Learned estimates of DFT results (not calculations).

ML-RPBE gives the (010) surface of NaSrCu (Cmcm) a ΔE_ads(OOH) at the RPBE level of 1.92 eV.
ML-RPBE gives the (100) surface of Sc2V6N7 (Fm-3m) a DFT-RPBE adsorption energy E_ads of H of -0.32 eV.